amorphous Ti69Nb24Bi7 oxide by ML-r2SCAN with HSE06's shift (remark: a learned potential made the glass; this method failed a lab check) → estimated Tauc gap 3.94 eV
amorphous Ta53Ni47 oxide by ML-r2SCAN with HSE06's shift (remark: a learned potential made the glass; this method failed a lab check) → estimated Tauc gap 4.52 eV
a-In₂₈Si₂₇P₅Te₄₀ (at.%) by ML-r2SCAN with HSE06's shift (remark: a learned potential made the glass; this method failed a lab check) → estimated Tauc gap 0.71 eV
a-(HfO₂)₀.₈₅(MgO)₀.₁₅ by ML-r2SCAN with HSE06's shift (remark: a learned potential made the glass; this method failed a lab check) → estimated Tauc gap 5.53 eV
a-(SiO₂)₀.₇₉₁(Nb₂O₅)₀.₀₉₉(GeO₂)₀.₁₁ by ML-r2SCAN with HSE06's shift (remark: a learned potential made the glass; this method failed a lab check) → estimated Tauc gap 5.02 eV
a-Bi₂₈Te₇₂ (at.%) by ML-r2SCAN with HSE06's shift (remark: a learned potential made the glass; this method failed a lab check) → estimated Tauc gap 0.78 eV
a-(Y₂O₃)₀.₃₁₅(Ga₂O₃)₀.₂₂₃(ZrO₂)₀.₃₈₅(HfO₂)₀.₀₇₇ by ML-r2SCAN with HSE06's shift (remark: a learned potential made the glass; this method failed a lab check) → estimated Tauc gap 5.16 eV
a-(HfO₂)₀.₇₀₁(P₂O₅)₀.₂₉₉ by ML-r2SCAN with HSE06's shift (remark: a learned potential made the glass; this method failed a lab check) → estimated Tauc gap 6.16 eV
a-(SiO₂)₀.₅₇(GeO₂)₀.₃₃(WO₃)₀.₁ by ML-r2SCAN with HSE06's shift (remark: a learned potential made the glass; this method failed a lab check) → estimated Tauc gap 5.21 eV
amorphous Al37Co37Sn26 oxide by ML-r2SCAN with HSE06's shift (remark: a learned potential made the glass; this method failed a lab check) → estimated Tauc gap 3.62 eV
a-(Bi₂O₃)₀.₂₁₉(TeO₂)₀.₄₁₂(TiO₂)₀.₃₃₈(Al₂O₃)₀.₀₃₁ by ML-r2SCAN with HSE06's shift (remark: a learned potential made the glass; this method failed a lab check) → estimated Tauc gap 3.63 eV
a-Al₀.₆₆Ga₀.₃₄O₀.₇₉₇N₀.₄₆₈ by ML-r2SCAN with HSE06's shift (remark: a learned potential made the glass; this method failed a lab check) → estimated Tauc gap 3.71 eV
a-(TiO₂)₀.₈₃₇(Nb₂O₅)₀.₀₈₇(PbO)₀.₀₇₆ by ML-r2SCAN with HSE06's shift (remark: a learned potential made the glass; this method failed a lab check) → estimated Tauc gap 3.91 eV
amorphous Si56Zr24Y20 oxynitride with 50% N by ML-r2SCAN with HSE06's shift (remark: a learned potential made the glass; this method failed a lab check) → estimated Tauc gap 3.72 eV
a-Si₀.₅₃Al₀.₄₇O₁.₄₆₅N₀.₂ by ML-r2SCAN with HSE06's shift (remark: a learned potential made the glass; this method failed a lab check) → estimated Tauc gap 5.91 eV
a-(B₂O₃)₀.₃₉₉(SiO₂)₀.₃₂₂(SrO)₀.₂₈ by ML-r2SCAN with HSE06's shift (remark: a learned potential made the glass; this method failed a lab check) → estimated Tauc gap 6.93 eV
a-(SiO₂)₀.₇₅(K₂O)₀.₁₅₆(B₂O₃)₀.₀₉₄ by ML-r2SCAN with HSE06's shift (remark: a learned potential made the glass; this method failed a lab check) → estimated Tauc gap 6.56 eV
a-(WO₃)₀.₇₃(ZrO₂)₀.₂₇ by ML-r2SCAN with HSE06's shift (remark: a learned potential made the glass; this method failed a lab check) → estimated Tauc gap 4.13 eV
amorphous Si55Ca28Zr9Co8 oxide by ML-r2SCAN with HSE06's shift (remark: a learned potential made the glass; this method failed a lab check) → estimated Tauc gap 5.23 eV
amorphous Ga11Ag83Se6 by ML-r2SCAN with HSE06's shift (remark: a learned potential made the glass; this method failed a lab check) → estimated Tauc gap 1.91 eV
amorphous La49Hf41Te8Pb2 oxide by ML-r2SCAN with HSE06's shift (remark: a learned potential made the glass; this method failed a lab check) → estimated Tauc gap 4.39 eV
a-(Ta₂O₅)₀.₃₀₇(SiO₂)₀.₄₉₇(ZrO₂)₀.₁₉₆ by ML-r2SCAN with HSE06's shift (remark: a learned potential made the glass; this method failed a lab check) → estimated Tauc gap 5.03 eV
a-(Al₂O₃)₀.₉₂(Ta₂O₅)₀.₀₈ by ML-r2SCAN with HSE06's shift (remark: a learned potential made the glass; this method failed a lab check) → estimated Tauc gap 5.38 eV
a-(B₂O₃)₀.₇₃₁(Al₂O₃)₀.₁₂(SiO₂)₀.₁₄₈ by ML-r2SCAN with HSE06's shift (remark: a learned potential made the glass; this method failed a lab check) → estimated Tauc gap 7.66 eV
amorphous Si48Al25B21P6 oxide by ML-r2SCAN with HSE06's shift (remark: a learned potential made the glass; this method failed a lab check) → estimated Tauc gap 7.18 eV
a-(SiO₂)₀.₈₈₉(P₂O₅)₀.₀₇₂(B₂O₃)₀.₀₃₉ by ML-r2SCAN with HSE06's shift (remark: a learned potential made the glass; this method failed a lab check) → estimated Tauc gap 7.99 eV
a-(Ta₂O₅)₀.₅₈₆(Al₂O₃)₀.₂₁₆(BaO)₀.₁₉₈ by ML-r2SCAN with HSE06's shift (remark: a learned potential made the glass; this method failed a lab check) → estimated Tauc gap 4.84 eV
a-(SiO₂)₀.₅₆₅(HfO₂)₀.₃₄₈(Y₂O₃)₀.₀₈₇ by ML-r2SCAN with HSE06's shift (remark: a learned potential made the glass; this method failed a lab check) → estimated Tauc gap 6.12 eV
amorphous Hf81Mg19 oxynitride with 33% N by ML-r2SCAN with HSE06's shift (remark: a learned potential made the glass; this method failed a lab check) → estimated Tauc gap 3.65 eV
a-(Al₂O₃)₀.₂₅₆(B₂O₃)₀.₂₄₈(SiO₂)₀.₂₇₁(ZrO₂)₀.₂₂₆ by ML-r2SCAN with HSE06's shift (remark: a learned potential made the glass; this method failed a lab check) → estimated Tauc gap 5.77 eV
a-(TiO₂)₀.₃₄₉(SiO₂)₀.₃₄₉(TeO₂)₀.₂₄₃(Al₂O₃)₀.₀₅₈ by ML-r2SCAN with HSE06's shift (remark: a learned potential made the glass; this method failed a lab check) → estimated Tauc gap 4.04 eV
a-Al₀.₆₈Hf₀.₂₈Zr₀.₀₄O₁.₁₄₆N₀.₃₄₂ by ML-r2SCAN with HSE06's shift (remark: a learned potential made the glass; this method failed a lab check) → estimated Tauc gap 4.36 eV